Estimates, from a fitted model

# ML-estimated thermal conductivity [W/(m K)]; ML-estimated highest phonon frequency [cm-1]; ML-estimated Debye θ [K]; ML-estimated formation enthalpy [eV/atom]
LuNaTe2 is 1.84 158 187 -1.44
NaAg2AsO4 is 1.34 812 225 -1.19
Sb4Pd3O3 is 12.6 454 244 -0.89
AgK2Cl3 is 0.97 174 206 -1.74
Ca4I6O is 0.79 354 152 -2.10
TiCoP is 11.1 432 617 -1.11
HAu0.08Br0.92 is 1.03 2033 129 -0.41
FeO0.92N0.08 is 4.69 578 449 -1.33
Co0.32AgSn1.68Se4 is 0.56 233 180 -0.38
GaSb0.9As0.1 is 12.1 242 276 -0.23
Sr0.6Ba2.4WO6 (#14) is 1.38 814 292 -2.95
Tm3GaAs4 is 3.89 224 271 -1.21
Nb2K2S3F6 is 1.28 646 245 -2.55
BaLa2GeS6 is 0.93 402 272 -1.92
CaMg0.9Zn0.1Si2O6 is 5.1 1068 664 -3.31
Co6LiAs4 is 4.51 372 378 -0.33
Co2C2O7 is 7.7 1534 580 -1.38
AlInGaN3 is 15.6 750 568 -0.79
ZnSiN2Lu0.001Yb0.019O0.03 is 13.9 967 708 -1.03
Y0.52Zr0.48O1.926 is 2.40 773 581 -3.82
YNO4 is 4.41 1331 434 -1.79
TiNaSe2 is 1.45 284 277 -1.38
CuCr0.53Sn1.47S4 is 1.08 376 283 -0.58
Ga2GeSe6Sr (#146) is 0.70 303 218 -0.97